Machine-learning estimates, not calculations

Calculations on As at a site normally held by O directly beside one Be atom in place of a host Al atom in α-Al2O3 with surrogate HSE06 (remark: shallow levels aren't counted) yield a ε(+4/+2) − E_V of 1.61 eV. With ML-predicted HSE06, we obtain for the Si_Hf-Na_i complex in HfSiO4 in I41/amd a binding energy of the neutral pair of 3.12 eV. Calculations on a nearest-neighbor pair of a F atom at an interstitial site and C substituting for W in bulk 2H-WSe2 with ML-HSE06 (remark: shallow levels aren't counted) yield a 0/-1 charge-state transition energy above the VBM of 0.06 eV. With ML-estimated HSE06, we obtain for the nearest-neighbour configuration of the S_O substitutional defect and Ta substituting for Hf in HfO2 in Pca21 a binding energy (Fermi level at mid-gap) of 0.37 eV.